Within an ML model of a calculation of effective masses (r2SCAN on HSE06's structure, without spin-orbit coupling), GaB₂N₃ (Cmc2₁, orthorhombic) is found to have a mean hole mass of 1.10 mₑ.
Li3Y4Ag9Se12 (Pnma) was studied in ML-r²SCAN, where its hole mass equals 0.90 m_e.